Rough figures, taken from calculations and perturbed at random

{"formula": "3C-SiC", "sg": "F-43m", "case": "vacancy of C next to interstitial H", "xc": "approximate HSE06", "donor level (+/0) above Ev [eV]": 1.97}
{"formula": "m-HfO2", "case": "Sc_Hf-In_Hf associate", "xc": "approximate HSE06", "acceptor level (0/-) above Ev [eV]": 0.49}